Estimates, from a fitted model

ML-estimated lattice constant a [Å]
Ga2Na6O16SSn4 (Fd-3) 10.90
Ga10Mg2O17 (Fd-3m) 8.02
Na2.17Li1.83H8N4 (I-4) 5.931
NaFe0.01Al0.99O2 (I-42d) 6.34
Au2Ga2Sm (P63/mmc) 4.383
AlAs0.3Bi0.7 (F-43m) 6.213
BaGd (Pm-3m) 4.231
CsF6GaRb2 (Fm-3m) 9.17
Ba3CaO9Zn2 (P63/mmc) 5.583
O2P2Pd (P63/mmc) 5.911
Ge13Mg (Fm-3c) 7.68
Cu2F6Pd (P42/mnm) 5.614
Er3Ga5S12 (Ia-3d) 11.07
La3Sb5V (P63/mcm) 9.84
CoDyMg5 (P4/mmm) 6.72
Co0.32Mn0.68Cr2O4 (Fd-3m) 8.83
Rb2TmCl4 (I4/mmm) 5.760
AgNi2Si (R-3m) 4.842
Nb3Ir0.97Co0.03 (Pm-3n) 5.203
GdB0.4Si0.6Pd3 (Pm-3m) 4.539
Cu2PbSe4Sn (I-42m) 6.038
RbAl0.99Sc0.01Ge (P4/nmm) 4.635
Si0.3P0.7 (Fd-3m) 8.10
TiGe6O8 (P63mc) 8.87